Surrogate-model predictions

crystal  symmetry  case  functional  remark  result
4H-silicon carbide  -  nickel–vacancy defect pair (NiC–VSi)  surrogate HSE06  shallow levels aren't counted  transition level ε(2+/+) measured down from the CBM 2.88 eV
HfSiO4  I41/amd  Cu migration by the interstitial mechanism, zircon-type, charge 0  surrogate r²SCAN  -  migration barrier 0.18 eV
hexagonal gallium nitride  -  carbon–chromium defect pair (C_Ga–Crᵢ)  surrogate HSE06  -  complex binding energy for neutral pair from neutral constituents (energy released on pairing) 2.43 eV
theta-alumina  -  sodium–silicon defect pair (NaAl–SiAl)  ML-HSE06  -  complex binding energy for (Na_Al-Si_Al) (q = -1) formed from Na_Al (q = -2) + Si_Al (q = +1) (energy released on pairing) 1.21 eV
zinc-blende GaP  F-43m  C on Ga's site next to Ta on Ga's site  ML-HSE06  -  complex binding energy for p-type limit, EF = Ev (energy released on pairing) -0.44 eV
C  Fd-3m  Cr migration by the interstitial mechanism, diamond-cubic, charge +1  surrogate r²SCAN  -  migration barrier 1.96 eV
diamond cubic silicon  Fd3̄m  silver–nitrogen defect pair (Ag_Si–Nᵢ)  ML-estimated HSE06  -  complex binding energy for (Ag_Si-Nᵢ) (q = 0) formed from Ag_Si (q = 0) + Nᵢ (q = 0) (energy released on pairing) 1.45 eV
zinc-blende cadmium telluride  -  pair made of oxygen at an interstitial site and vanadium at an interstitial site  estimated HSE06  shallow levels aren't counted  transition level ε(+/0) measured from the VBM 1.49 eV
wurtzite AlN  P63mc  As on Al's site next to Zn on Al's site  ML-estimated HSE06  shallow levels aren't counted  transition level ε(+/-) measured from the VBM 3.66 eV
beta-silicon nitride  -  germanium–sulfur defect pair (GeSi–SN)  estimated HSE06  -  complex binding energy for (Ge_Si-S_N) (q = +1) formed from Ge_Si (q = 0) + S_N (q = +1) (energy released on pairing) 0.13 eV
IGZO  P2/m  beryllium–zirconium defect pair (BeZn–ZrZn), ordered alloy  ML-HSE06  -  complex binding energy for (Be_Zn-Zr_Zn) (q = +2) formed from Be_Zn (q = 0) + Zr_Zn (q = +2) (energy released on pairing) 0.22 eV
zircon (ZrSiO₄)  -  magnesium–rhenium defect pair (MgZr–ReZr)  estimated HSE06  -  complex binding energy for (Mg_Zr-Re_Zr) (q = -3) formed from Mg_Zr (q = -2) + Re_Zr (q = -1) (energy released on pairing) -0.49 eV
hexagonal La2O3  P-3m1  P on La's site next to Ta on La's site  ML-estimated HSE06  -  complex binding energy for (P_La-Ta_La) (q = -4) formed from P_La (q = -3) + Ta_La (q = -1) (energy released on pairing) 0.86 eV
cubic zinc sulfide  -  niobium–vacancy defect pair (NbZn–VZn)  ML-HSE06  -  complex binding energy for (Nb_Zn-V_Zn) (q = -1) formed from Nb_Zn (q = +1) + V_Zn (q = -2) (energy released on pairing) 1.02 eV
h-boron nitride  P6₃/mmc  aluminum–barium defect pair (AlB–BaB)  ML-HSE06  shallow levels aren't counted  transition level ε(0/-) measured from the VBM 2.63 eV
β-gallium oxide  -  calcium–selenium defect pair (CaGa–SeO)  estimated HSE06  -  complex binding energy for (Ca_Ga-Se_O) (q = +1) formed from Ca_Ga (q = -1) + Se_O (q = +2) (energy released on pairing) 1.02 eV